Surrogate-model predictions

Q: What does surrogate r2SCAN+rVV10 give for calcium(100) (Fm-3m)/niobium-tin(111) (Pm-3n)?
A: The work of interfacial separation is 1.95 J/m².

Task: estimate the surrogate r2SCAN+rVV10 result for CaAg(010) (Cmcm)/Ir3Si(101) (I4/mcm).
Answer: work of interfacial separation 2.8 J/m²

Task: estimate the surrogate r2SCAN+rVV10 result for magnesium silicide (110) (Fm-3m)/NdRhO3(100) (Pnma).
Answer: work of interfacial separation 2.97 J/m²

Task: estimate the surrogate r2SCAN+rVV10 result for indium(101) (I4/mmm)/Ta5B6(010) (Cmmm).
Answer: work of interfacial separation 2.37 J/m²

Q: What does surrogate r2SCAN+rVV10 give for niobium nitride (100) (Fm-3m)/KTbS2(10-11) (R-3m) (remark: this method failed a lab check: work of separation)?
A: The work of interfacial separation is 0.74 J/m².

Q: What does surrogate r2SCAN+rVV10 give for NaHoS2(10-14) (R-3m)/silicon disulfide (010) (Ibam)?
A: The work of interfacial separation is 0.26 J/m².

Task: estimate the surrogate r2SCAN+rVV10 result for Fm-3m Cu(111) on R-3c LaAlO3(01-12) (remark: this method failed a lab check: work of separation).
Answer: work of interfacial separation 1.05 J/m²

Q: What does surrogate r2SCAN+rVV10 give for thorium monotelluride (110) (Pm-3m)/copper aluminum diselenide (110) (I-42d) (remark: this method failed a lab check: work of separation)?
A: The work of interfacial separation is 1.26 J/m².

Q: What does surrogate r2SCAN+rVV10 give for Pmn21 AgCu2PS4(010) on P-3m1 MgCl2(0001)?
A: The work of interfacial separation is 0.23 J/m².

Task: estimate the surrogate r2SCAN+rVV10 result for copper diselenide (101) (Pnnm)/bismuth disulfide (10-1) (C2/m) (remark: this method failed a lab check: work of separation).
Answer: work of interfacial separation 0.38 J/m²

Task: estimate the surrogate r2SCAN+rVV10 result for yttrium dodecaboride (100) (Fm-3m)/YAg(100) (Pm-3m).
Answer: work of interfacial separation 3.97 J/m²

Q: What does surrogate r2SCAN+rVV10 give for ruthenium aluminide (100) (Pm-3m)/gallium(111) (Cmce)?
A: The work of interfacial separation is 5.26 J/m².

Task: estimate the surrogate r2SCAN+rVV10 result for Nb6C5(110) (C2/m)/gold(110) (Fm-3m).
Answer: work of interfacial separation 3.05 J/m²

Q: What does surrogate r2SCAN+rVV10 give for Pm-3m ZrRu(100) on Cmcm CrB(111)?
A: The work of interfacial separation is 4.48 J/m².

Q: What does surrogate r2SCAN+rVV10 give for Zr2Ni(110) (I4/mcm)/gallium nitride (10-10) (P6_3mc) (remark: this method failed a lab check: work of separation)?
A: The work of interfacial separation is 3.14 J/m².

Task: estimate the surrogate r2SCAN+rVV10 result for Pm-3m Ti3InN(100) on I41/amd Mo2N(001).
Answer: work of interfacial separation 5.24 J/m²